| compound | symmetry | case | method | remark | result |
|---|---|---|---|---|---|
| Pd6Au2In | C2/m, No. 12 | - | ML-r2SCAN | - | estimated band gap 0.00 eV |
| Ge11H14Cl2O | P2_1, No. 4 | - | ML-r²SCAN+rVV10 | - | shear modulus 5.7 GPa |
| Gd(SH)S | R-3m, No. 166 | - | ML-r²SCAN+rVV10 | without LO-TO splitting | highest zone-center phonon 2149 cm⁻¹ |
| interface of GaAs1−xPx (x = 0.25) with AlxGa1−xAs (x = 0.125), (110) orientation, at the in-plane lattice constant of GaP0.875Sb0.125 | - | - | ML-HSE06 + SOC | this method failed a lab check | electron barrier from the first layer into the second -0.09 eV |
| CePdZn | P-62m | (10-10) surface | ML-r2SCAN | - | adsorption energy of F by r2SCAN -2.85 eV |
| Hf5Ge3 (10-10)/SrTe (100) stack | - | - | ML-r²SCAN+rVV10 with HSE06 band edges | this method failed a lab check | electron barrier 0.18 eV |
| Ir(111) on MgWO4(−111) (wolframite structure) | - | - | ML-r²SCAN+rVV10 | this method failed a lab check | work of separation 1.00 J/m² |
| a-Dy0.8Sn0.2O1.6 on 4H-SiC | - | - | ML-r²SCAN with hybrid band edges | a learned potential made the glass; this method failed a lab check; 4f levels left out | electron barrier -0.53 eV |